Properties predicted by machine learning for possibly hypothetical materials (not simulated directly)

[ML-r²SCAN] (100)-oriented RbTe₂ surface in Pa3̄: energy of oxygen adsorption with the regularized-restored SCAN (r²SCAN) functional = 1.56 eV